compound, space group, method, ε2^inter(1.25 eV)
CaFe15Pt17, I4/m, ML-DFT (r2SCAN), 32.3
BaZr2P2, R-3m, ML-DFT (r2SCAN), 13.4
Sr2TaRb3, Fmmm, ML-DFT (r2SCAN), 13.7
NiPd4Au, Pmmm, ML-DFT (r2SCAN), 36.2
Y2ZnIn, P4/mmm, ML-DFT (r2SCAN), 27.4
CoFe3Si8, P4/mmm, ML-DFT (r2SCAN), 9.8
Ca3Ir, Cmcm, ML-r2SCAN+rVV10, 21.4
Ba2RuCuGe, P4/mmm, ML-r2SCAN+rVV10, 16.9
Sr3InGaSn2, Imm2, ML-DFT (r2SCAN), 10.7
Ca8Mg2N, Imm2, ML-DFT (r2SCAN), 12.4
Ba2Ca6Mg16In4Ag3, Amm2, ML-DFT (r2SCAN), 30.4
Hf3Mg6Ni2Ge3, P-6m2, ML-DFT (r2SCAN), 22.1
La5In4Ga, P4/mmm, ML-DFT (r2SCAN), 45.2
Ni3SiS4, I-42m, ML-DFT (r2SCAN), 10.4
Pt2CuZn5, I4/mmm, ML-DFT (r2SCAN), 19.8
TiB2C, P4_2/mbc, ML-DFT (r2SCAN), 22.7
Ho3Pd4Ge4, Immm, ML-DFT (r2SCAN), 17.9
Zr3ZnAu2Al3, P-62m, ML-DFT (r2SCAN), 32.7
NiAlB, Cm, ML-DFT (r2SCAN), 22.0
Ba2Mg6RuZn, Fm-3m, ML-DFT (r2SCAN), 11.2
Sc4Ni8B8C3N, P2/c, ML-DFT (r2SCAN), 21.8
MnGaPd6Au2, C222, ML-DFT (r2SCAN), 33.1
LaCoNiSi2, I-4m2, ML-DFT (r2SCAN), 14.3
Mg6AuGa5, Cmmm, ML-DFT (r2SCAN), 18.4